Machine-learning estimates, not calculations

Crystal	Symmetry	System	Functional	Remark	Result
θ-Al2O3	C2/m	Cu on Al's site next to Ni on Al's site	ML-predicted HSE	shallow levels aren't counted	transition level above valence band (-1/-2) 2.27 eV
monoclinic ZrO2	P21/c	Zn on Zr's site next to interstitial O	ML-predicted HSE	-	binding energy (positive if they attract) (Fermi level at the host's own trapped hole's level) 0.82 eV